Estimated by a model fitted to DFT

ML-predicted r²SCAN+rVV10 gives C15 YRh2(111) covered by cubic YSb(100) a work of separation of 2.08 J m-2.